Ag4NiGe (I422) | ML-r2SCAN meta-GGA | reflectance at the dip: 54.8 %
TlLiN₂H₄S₂O₆ (P2₁) | ML-r2SCAN meta-GGA | m*_pol (electron): 6.1 m₀